Estimated by a model fitted to DFT

Calculations on the V_Ga–As_Ga complex in GaAs with ML-predicted HSE06 yield a pairing energy for As_Ga⁺¹ + V_Ga⁻² -> (As_Ga-V_Ga)⁻¹ (isolated defects minus complex) of 1.47 eV.

Calculations on Cd on Zn's site next to interstitial N in wurtzite ZnO (P63mc) with estimated HSE06 yield a pairing energy for Cd_Zn⁰ + N_i⁺¹ -> (Cd_Zn-N_i)⁺¹ (isolated defects minus complex) of 0.2 eV.

With ML-predicted r2SCAN, we obtain for Fe interstitial migration in SnO (P4/nmm, no. 129) (tetragonal, 2+ charge state) a migration barrier of 0.54 eV.

Calculations on Cd on Ga's site next to Fe on Ga's site in β-Ga2O3 (C2/m) with ML-estimated HSE06 yield a pairing energy for Cd_Ga⁰ + Fe_Ga⁰ -> (Cd_Ga-Fe_Ga)⁰ (isolated defects minus complex) of 0.4 eV.

Calculations on a vacancy of C next to interstitial Cr in C (Fd-3m) with ML-predicted HSE06 yield a pairing energy for V_C⁻¹ + Cr_i⁰ -> (V_C-Cr_i)⁻¹ (isolated defects minus complex) of 8.33 eV.

Calculations on the W_Zr–Hf_Zr complex in monoclinic ZrO2 with ML-estimated HSE06 yield a pairing energy for Hf_Zr⁰ + W_Zr⁺¹ -> (Hf_Zr-W_Zr)⁺¹ (isolated defects minus complex) of 0.03 eV.

Calculations on the Nb_Si–C_Si complex in low quartz (SiO2) with ML-HSE06 yield a pairing energy for C_Si⁰ + Nb_Si⁰ -> (C_Si-Nb_Si)⁰ (isolated defects minus complex) of 0.98 eV.

With estimated HSE06, we obtain for the N_O–Li_Al complex in α-Al2O3 a pairing energy for neutral pair from neutral constituents (isolated defects minus complex) of 2.42 eV.

Calculations on I on O's site next to Li on Hf's site in HfZrO4 (Pc) (an ordered alloy) with surrogate HSE06 yield a pairing energy for neutral pair from neutral constituents (isolated defects minus complex) of 6.9 eV.

With ML-estimated HSE06, we obtain for the Be_i–C_O complex in ferroelectric orthorhombic HfO2 (remark: shallow levels aren't counted) a (+6/+2) transition level above the valence band of 2.46 eV.

With ML-HSE06, we obtain for P on Ge's site next to W on Ge's site in alpha-quartz GeO2 (P3121) (remark: shallow levels aren't counted) a (+3/+2) triple donor level above the valence band of 2.12 eV.

With surrogate HSE06, we obtain for interstitial vanadium adjacent to substitutional O on the N site in beta-Si3N4 (P6_3/m, no. 176) (remark: shallow levels aren't counted) a (-1/-2) double acceptor level above the valence band of 4.54 eV.